{"formula": "SrPt2Y5", "sg": "Immm", "xc": "ML-DFT (r2SCAN)", "width of the hyperbolic region [eV]": 0.00}
{"formula": "P6H6N2S3", "sg": "P-1", "xc": "ML-r2SCAN+rVV10", "gap to the next-higher conduction band [eV]": 0.1}
{"formula": "YMg16Al12", "sg": "I-43m", "xc": "ML-DFT (r2SCAN)", "interband contribution to ε_2 at 0.75 eV": 117}
{"formula": "La3CoGa2O9", "sg": "P-3m1", "case": "absolute temperature 300 K", "xc": "ML-r2SCAN+U", "κ_L,c [W m-1 K-1]": 5}